Every entry in this file is a machine-learned estimate of what the listed functional would return, not a calculated or measured result. Some random noise has been added.

Evaluating the binding energy for Ge (Fd-3m) containing substitutional La and substitutional vanadium as nearest neighbours (remark: all defects neutral) with estimated HSE06 gives 2.38 eV.
The estimated r2SCAN number for the interface segregation energy (referenced to the dopant inside the semiconductor, negative if the best interface site attracts it) of a single Mg atom replacing Si at an interface site in the NiGa/SiGe(001) stack (remark: an idealized interface) is -1.7 eV.
Estimated r2SCAN predicts the relaxed separation energy per unit area for the TiN(001)/CrB-type VB(101) boundary decorated with Ti at 0.19 monolayer coverage (remark: not checked against measurements) to be about 2.47 J/m².
Note on the Ag_Ge substitutional defect paired with substitutional Ag on the Si site at nearest-neighbour distance in SiGe: neutral binding energy (referenced to the two isolated neutral defects, positive if pairing is favoured) with estimated HSE06 is 1.0 eV.
Estimated HSE06 predicts the binding energy (neutral pair relative to its separate neutral parts, positive if bound) for Ge at a site normally held by In next to the Na_i defect in InGaZnO4 (P2/m) to be 0.42 eV.
The relaxed separation work that estimated r2SCAN+rVV10 assigns to the interface between Pt(111) and Al2O3(0001) (corundum structure) containing B at a dose of 2.6e14 cm^-2 (remark: this method failed a lab check: a work of adhesion's change between two substrates) is about 2.1 J/m².
For the nearest-neighbour pair of the As vacancy and one Re atom in place of a host Ga atom in GaAs (F-43m), the pair stabilization energy (energy saved by combining two neutral defects into a neutral complex) at the estimated HSE06 level of theory is about 1.1 eV.
With the estimated r2SCAN+rVV10 functional, the relaxed work of separation (cost per unit area of detaching the film, with the impurity on the more favourable face) for Sr(111) on CuAl2-type W2B(101) with 9.0 atoms of B per square nanometre between them (remark: this method has passed no lab check, and failed one on pairs that react) works out to 3.01 J/m2.
The estimated r2SCAN number for the energy of segregation (dopant at the optimal interface site minus dopant in the semiconductor) of the S interstitial at the interface between amorphous AlO1.29N0.14 and Si(001) (remark: an idealized interface; a learned potential made the glass) is -2.14 eV.
Here the neutral-pair binding energy for the Br_O substitutional defect next to Bi at a site normally held by Ge in GeO2 (P42/mnm) is given by estimated HSE06 as 0.0 eV.
